According to an ML model of a learned potential, glassy germanium-antimony-tellurium-selenium (14 at.% Ge, 13 at.% Sb, 56 at.% Te and 17 at.% Se) has a mass density of 5.34 g/cm³. According to an ML model of a learned potential, glassy La23.6Si9.5Al5O61.9 has a mass density of 5.10 g/cm³. At the ML model of a learned potential level, glassy Ta13.4La12Al7.9Si1O65.6 shows a mass density of 6.09 g/cm³. According to an ML model of a learned potential, amorphous As26Ge23Si5S46 has a mass density of 3.22 g/cm³. At the ML model of a learned potential level, glassy silicon-arsenic-tellurium-selenium (8 at.% Si, 15 at.% As, 68 at.% Te and 9 at.% Se) shows a mass density of 5.16 g/cm³. At the ML model of a learned potential level, glassy silicon-selenium (29 at.% Si and 71 at.% Se) shows a mass density of 3.12 g/cm³. At the ML model of a learned potential level, glassy Si29.3La6.9O53.6N10.2 shows a mass density of 3.24 g/cm³. At the ML model of a learned potential level, glassy germanium-selenium (45 at.% Ge and 55 at.% Se) shows a mass density of 4.56 g/cm³. According to an ML model of a learned potential, amorphous As50Ti36Al14 oxide has a mass density of 3.66 g/cm³. According to an ML model of a learned potential, amorphous Ge45Al14Sb18S23 has a mass density of 4.36 g/cm³. At the ML model of a learned potential level, glassy Mg40.5La9.5O40.5N9.5 shows a mass density of 3.83 g/cm³. At the ML model of a learned potential level, glassy Si29.7La4.2Ti1.4O56.9N7.8 shows a mass density of 2.85 g/cm³.